Surrogate-model predictions

Within estimated r2SCAN+rVV10, P63/mmc Er(10-10) on Fm-3m LuS(100) is found to have an ideal work of separation of 1.7 J/m2. Within estimated r2SCAN+rVV10, I41md NbAs(103) on Cmcm LaRh(010) is found to have an ideal work of separation of 1.76 J/m2. P63/mmc Ti3SiC2 (0001)/P6/mmm MgB2 (0001) was studied in estimated r2SCAN+rVV10, where its ideal work of separation equals 8.19 J/m2. Within estimated r2SCAN+rVV10, Pm-3m MgPd (100)/Pm-3m NiAl (110) is found to have an ideal work of separation of 3.16 J/m2. Within estimated r2SCAN+rVV10, Fd-3m Ge(110) on P4/nmm AgLaOS(001) is found to have an ideal work of separation of 1.29 J/m2. Within estimated r2SCAN+rVV10, P63/mmc TaS2 (0001)/Fm-3m ThP (100) is found to have an ideal work of separation of 1.54 J/m2. Within estimated r2SCAN+rVV10, I4/mmm WSi2 (001)/Fd-3m Ge (110) (remark: this method failed a lab check: work of separation) is found to have an ideal work of separation of 2.15 J/m2. P4/mbm Hf3Si2 (110)/P6/mmm ZrB2 (10-11) was studied in estimated r2SCAN+rVV10, where its ideal work of separation equals 4.17 J/m2. Within estimated r2SCAN+rVV10, R-3m Sb (0001)/C2/c Pd5B2 (201) is found to have an ideal work of separation of 1.71 J/m2. P42/mnm TaO2 (100)/P-3m1 Co2AlSi2 (01-11) was studied in estimated r2SCAN+rVV10, where its ideal work of separation equals 1.3 J/m2. I4/mcm Co2B(211) on P4/nmm CuMnAs(001) was studied in estimated r2SCAN+rVV10, where its ideal work of separation equals 3.56 J/m2. P63mc BeO (11-20)/P-3m1 BaMg2Bi2 (0001) was studied in estimated r2SCAN+rVV10, where its ideal work of separation equals 0.48 J/m2.